Estimated by a model fitted to DFT

Interstitial Li next to the C_O substitutional defect in rutile TiO2 was studied in estimated HSE06, where its neutral complex dissociation energy equals 0.95 eV.
Within ML-HSE06, the Ti_Ga substitutional defect in the first coordination shell of C occupying one Ga site in zinc-blende GaAs is found to have an association energy for C_Ga(+1) + Ti_Ga(+1) → C_Ga–Ti_Ga(+2) of -0.14 eV.
The C_Zn-F_Te complex in zinc-blende ZnTe was studied in ML-predicted HSE06, where its binding energy (positive if they attract) (between neutral defects) equals 1.36 eV.
A Nb_Ga substitution paired with a Zr_Ga substitution in beta-Ga2O3 (C2/m) was studied in estimated HSE06, where its association energy for Nb_Ga(+1) + Zr_Ga(+1) → Nb_Ga–Zr_Ga(+2) equals -0.27 eV.